Formula & Symmetry & Case & Functional & Result \\
\hline
tetragonal SrMnGe & P4/mmm & - & ML-DFT (r2SCAN) & luminous transmittance of a 10 nm thick film 25 % \\
rhombohedral Sc2NiZr3 & R-3m & - & ML-DFT (r2SCAN) & absorptive part ε2 of the complex permittivity for 633 nm light 21 \\
monoclinic Pt14H24CuN2O10Se4 & P21/c & - & ML-r2SCAN+rVV10 shifted to the HSE06 gap & α_dir(589 nm) 0 per μm \\
tetragonal SrP4Sb2O12 & I4/m & - & ML-DFT (r2SCAN) & band gap pressure coefficient -3 meV/GPa \\
trigonal Sc2Ge2S5 & P-3m1 & - & ML-r2SCAN and r2SCAN+rVV10 & electronic contribution to the polarizability 33 Å³ per formula unit \\
monoclinic Y2MgMoO6 & P21/c & (010) surface plane & ML-r2SCAN+U & E − E_VBM of occupied surface states 0.37 eV \\
monoclinic KSr(N2O4)F & P21/c & - & ML-r2SCAN+rVV10 & band gap pressure coefficient -42 meV/GPa \\
Fm-3m BaS(100) on R-3 Ba2BiSbO6(11-20) & - & - & ML-r2SCAN+rVV10 with HSE06 band edges & conduction band offset Ec(BaS) − Ec(Ba2BiSbO6) 0.6 eV \\
AlPdAgZn & R3m & - & ML-DFT (r2SCAN) & (ρλ)_max (worst transport axis) 10 ×10⁻¹⁶ Ω m² \\
trigonal SrCrIrO6 & P-31c & - & ML-DFT (r2SCAN) & Weiss constant θ -273 K \\
tetragonal TiNb2Mn3 & P4/mmm & - & ML-DFT (r2SCAN) & N(EF) 0.49 per eV per atom \\
orthorhombic Nd3AuO & Cmcm & - & ML-DFT (r2SCAN) & unscreened plasma energy (minimum over polarisation directions) 2.2 eV \\
orthorhombic Ba3Fe3TcBi2O14 & Imma & - & ML-r2SCAN+U & elastic stiffness C11 181 GPa \\
MgP4O11 & P21/c & - & ML-DFT (r2SCAN) & maximum phonon frequency 1405 1/cm \\
orthorhombic La2Ce4Bi3P12 & Ima2 & - & ML-r2SCAN+rVV10 & real part of the dielectric constant at a wavelength of 633 nm 10 \\
CaBi2O6 & P42/mnm & - & ML-DFT (r2SCAN) & average phonon frequency 317 1/cm \\
hexagonal BaCo(BO3)F2 & P63 & - & ML-r2SCAN+U and HSE06 & abs(dh) 3.2 pC/N \\
monoclinic Ni3Ir2Pt2 & C2/m & - & ML-DFT (r2SCAN) & ε2 at 5 eV excluding the intraband (Drude) term 5.4 \\
tetragonal SrAl5Bi9Pd5 & P-4 & - & ML-DFT (r2SCAN) & C_abs/V of a small sphere in water (700–1350 nm) 4.2 μm²/μm³ \\
tetragonal Mn8Au2Al7Sn & P4/nmm & - & ML-DFT (r2SCAN) & largest atomic magnetic moment 3.7 Bohr magnetons \\
Ni3Ga & Immm & - & ML-DFT (r2SCAN) & mean interband ε″ (800–2500 nm) 48 \\
hexagonal Au4Co8In & P-6m2 & - & ML-DFT (r2SCAN) & real part of the dielectric constant at a wavelength of 633 nm -11 \\
orthorhombic HfZrPd2 & Amm2 & - & ML-DFT (r2SCAN) & density 11 g/cm³ \\
tetragonal Mn9Ga5Al2 & P4/mmm & - & ML-DFT (r2SCAN) & Pugh's ductility index (B/G) 1.4 \\